| crystal | space group | system | functional | remark | result |
|---|---|---|---|---|---|
| In0.375Ga0.625As0.0625Sb0.9375/In0.3125Al0.6875As0.25Sb0.75 on InAs(001) | - | - | ML-HSE06 with spin–orbit coupling | this method failed a lab check | conduction band offset ΔE_c (positive if lower in In0.375Ga0.625As0.0625Sb0.9375) 0.56 eV |
| ScC4 (101) surface | Pnnm | - | ML-r²SCAN | - | surface formation energy 1.02 J m-2 |
| Sm2HfSi3 | P6_3/mmc | - | ML-r²SCAN | - | bulk modulus B 98 GPa |
| InAs/AlAs1−xSbx (x = 0.375) heterojunction grown on GaAs0.5P0.5(110) | - | - | ML-HSE06 with spin–orbit coupling | this method failed a lab check | conduction band offset ΔE_c (positive if lower in InAs) 0.49 eV |
| Zn2TeS | Cm | (010) surface | ML-RPBE | - | RPBE ΔE_ads(*H) 1.67 eV |
| a-Si0.6Sc0.4O1.8–InAs interface | - | - | ML-r²SCAN with hybrid band edges | a learned potential made the glass; this method failed a lab check | electron barrier height 4.40 eV |
| Ca2Mg3Zn3O8 | Pbcm | - | ML-r²SCAN | without LO-TO splitting | maximum zone-center phonon frequency (no LO-TO splitting) 660 cm⁻¹ |
| Ir(111) on a BeAl2O4(101) substrate | - | - | ML-r²SCAN+rVV10 | this method failed a lab check | interface separation energy 1.27 J m-2 |
| TiN(100)/ML ZrSe2 junction | - | - | ML-r²SCAN+rVV10 with HSE06 band edges | this method failed a lab check | n-type SBH 0.18 eV |
| Nb3Cu gate on a-ZrO2 | - | - | ML-r²SCAN | a learned potential made the glass | unrelaxed W_ad 2.86 J m-2 |
| SbI3 bilayer | - | - | ML-r²SCAN+rVV10 | this method failed a lab check | separation energy per unit area 0.192 J m-2 |
| Cu8Ga7TaO16 | P1 | - | ML-r²SCAN | - | hole effective mass 9.4 m_e |
| C8H16N2NiS2 | C2/c | - | ML-r²SCAN+rVV10 | - | shear modulus G 5.8 GPa |
| Sb2Se3(100)/hexagonal GaN(10-10) | - | - | ML-r²SCAN+rVV10 | this method failed a lab check | work of separation per unit area 0.65 J m-2 |
| BaZnTi2N4 | Cmcm | - | ML-HSE | - | predicted band gap 1.19 eV |
| amorphous Se82Ge18 oxide | - | - | ML-r²SCAN | a learned potential made the glass | DC dielectric constant 8.8 |
| InAl2P3 | Cc | O(i) | an ML model of the study of a defect (r²SCAN, against HSE06's band edges) | further charges may be stable | energy of formation of the defect with the Fermi energy at the gap centre, in the growth limit that favours it 2.42 eV |
| ZrRu(111) on a MgSe(100) substrate | - | - | ML-r²SCAN+rVV10 with HSE06 band edges | this method failed a lab check | n-type SBH 0.41 eV |
| Y3Sc6Si3Se4S2 | P-4m2 | neutral V(Si), silicon-rich environment | ML-r²SCAN | - | ΔE_f 2.37 eV |
| Pt(111)/ML PdSe2 junction | - | - | ML-r²SCAN+rVV10 with HSE06 band edges | this method failed a lab check | n-type SBH 1.05 eV |
| BaPuV2O8 | C2/m | neutral Vac(O), oxygen-rich environment | ML-r²SCAN | - | ΔE_f 4.07 eV |
| ErMo(CN)8·4H2O | P4/nmm | - | ML-HSE | 4f levels left out | predicted band gap 2.34 eV |
| Pnma Mg2SiO4(101) on P63/mmc MoSe2(0001) | - | - | ML-r²SCAN+rVV10 | this method failed a lab check | work of separation per unit area 0.49 J m-2 |
| BaSrMoO4 | P2_1/c | - | ML-r²SCAN+U | - | shear modulus G 58 GPa |